## α-CaF2(111) on a tetragonal BaTiO3(100) substrate, fit 3
ML-r2SCAN+rVV10 with HSE06 band edges results
valence band discontinuity ΔEv (positive if higher in CaF2): -2.79 eV

## Y7Fe3Sn14Ge8 (P-31m), (10-11) surface
ML-DFT (r2SCAN) results
surface formation energy: 0.80 J/m²